Estimates, from a fitted model

Columns: ML-estimated bandgap [electron-volts]; ML-estimated point of fusion [K]; ML-estimated elastic modulus [gigapascals]; ML-estimated thermal conductivity [W/(m K)]; ML-estimated bulk modulus B [GPa]
Na2Cd(SnS3)2, 2.6 900 29 1.16 24
Na0.8Ag0.2CoO2.06, 1.2 1400 140 5.4 120
Ta6Al4GeO19, 2.5 1800 240 2.95 190
Cs19Hg7H19S19N4O4 (No. 63), 2.3 660 19 0.497 17
LiVS6, 1.5 780 30 1.90 22
Pb2.57Sn0.43O4, 2.5 1000 61 1.12 45
Na2ZrSO6, 5.1 1500 110 2.41 79
TlAlMo3O8, 1.4 1500 170 3.79 140
Ag2SiHgSe4, 1.5 1000 39 0.328 47
NdTaO2N, 1.7 2400 280 11.3 190
K2Dy1.96Gd0.04Ti3O10, 3.4 1800 180 1.90 140
CdSe0.95S0.05, 1.7 1500 43 4.57 54
BaMn0.3Co0.7S2, 1.3 1500 67 1.02 54
Cs0.8Rb0.2O2, 2.0 710 16 0.80 18
BiAs3(PbO4)3, 3.3 1200 73 1.10 66
Al5SnSb3S, 1.2 1100 71 5.6 57